According to ML-r²SCAN, the (21-1) facet of double perovskite Ca3O6Os has an E_vac − EF of 4.51 eV. At the ML-r²SCAN level, an amorphous SiO2–HfO2 dielectric stack whose Ta–Sn–O interlayer contains 3.6×10¹⁴ cations per square centimetre (50% Ta and 50% Sn) (remark: a learned potential made the glass; this method failed a lab check; the HfO2 is largely crystalline) shows a gate threshold voltage shift of -0.164 V.